Rough figures, taken from calculations and perturbed at random.

The value we adopt for the approximate DFT-HSE06 binding energy of the complex for neutral defects (energy released on pairing) of a pair made of a zinc vacancy and a hydrogen interstitial defect in ZnGaInO4 (#10, compositionally ordered alloy) (remark: the host may rearrange around v_Zn(0)) is 3.7 eV.
The predicted binding energy of the complex for neutral defects (energy released on pairing) for a pair made of a substitutional magnesium impurity at the copper site and a substitutional nitrogen impurity at the oxygen site in cuprite (Cu2O) (remark: Mg_Cu–N_O(0) has rearranged away from the named sites), using approximate DFT-HSE06, is 1.4 eV.
The short answer is that the approximate DFT-HSE06 binding energy of the complex for neutral defects (energy released on pairing) for Ge on Ga's site next to P on N's site in wurtzite GaN (P63mc) is about -0.01 eV.
With the approximate DFT-HSE06 functional, the binding energy of the complex for neutral defects (energy released on pairing) for a pair made of substitutional bismuth and substitutional sulfur in Si-I works out to about 1.6 eV.
Checked the approximate DFT-HSE06 binding energy of the complex for neutral defects (energy released on pairing) for a pair made of a substitutional fluorine impurity at the oxygen site and a substitutional yttrium impurity at the zirconium site in monoclinic ZrO2 and got 4.73 eV.
With the approximate DFT-HSE06 functional, the binding energy of the complex for neutral defects (energy released on pairing) for a pair made of a substitutional gallium impurity at the zirconium site and a substitutional silicon impurity at the zirconium site in monoclinic ZrO2 works out to 1.09 eV.
If you need the binding energy of the complex for neutral defects (energy released on pairing) for a pair made of a substitutional calcium impurity at the zirconium site and a substitutional chlorine impurity at the oxygen site in m-ZrO2 (remark: the host may rearrange around Ca_Zr(0)), approximate DFT-HSE06 gives 4.4 eV.
For a pair made of a substitutional magnesium impurity at the hafnium site and a substitutional nitrogen impurity at the oxygen site in ZrHfO4 (#7, compositionally ordered alloy) (remark: the host may rearrange around Mg_Hf–N_O(0); the host may rearrange around Mg_Hf(0)), approximate DFT-HSE06 gives the binding energy of the complex for neutral defects (energy released on pairing) as 3.00 eV.
The approximate DFT-HSE06 functional places the binding energy of the complex for neutral defects (energy released on pairing) for a pair made of a gallium vacancy and a nitrogen vacancy in hexagonal GaN at about 3.55 eV.
We consider C on As's site next to a vacancy of Ga in zinc-blende GaAs (F-43m) (remark: C_As–v_Ga(0) can rearrange into a lower defect; the host may rearrange around C_As–v_Ga(0); C_As–v_Ga can rearrange into a lower defect; v_Ga can rearrange into a lower defect), for which the approximate DFT-HSE06 binding energy of the complex for neutral defects (energy released on pairing) is about 0.4 eV.
With approximate DFT-HSE06, the binding energy of the complex for neutral defects (energy released on pairing) for a pair made of a substitutional oxygen impurity at the nitrogen site and a substitutional silicon impurity at the gallium site in wurtzite GaN is -0.7 eV.
Evaluating the binding energy of the complex for neutral defects (energy released on pairing) for a pair made of a substitutional nitrogen impurity at the phosphorus site and a substitutional sulfur impurity at the phosphorus site in zinc blende InP (#216) with approximate DFT-HSE06 gives 0.22 eV.
Checked the approximate DFT-HSE06 binding energy of the complex for neutral defects (energy released on pairing) for Si on C's site next to Si on C's site in C (Fd-3m) and got about -3.21 eV.
Within the approximate DFT-HSE06 approximation, the binding energy of the complex for neutral defects (energy released on pairing) for Te on P's site next to a vacancy of Ga in zinc-blende GaP (F-43m) (remark: v_Ga can rearrange into a lower defect) takes the value about 2.74 eV.
Using approximate DFT-HSE06, we find that the binding energy of the complex for neutral defects (energy released on pairing) for a pair made of a substitutional sulfur impurity at the oxygen site and an oxygen vacancy in monoclinic HfO2 (remark: a level of S_O–v_O may be missing) is about 0.19 eV.
